Surrogate-model predictions

[estimated HSE06] m-HfO2, Cd_Hf-N_i complex (remark: shallow levels aren't counted): ε(+3/+1) − E_V = 0.49 eV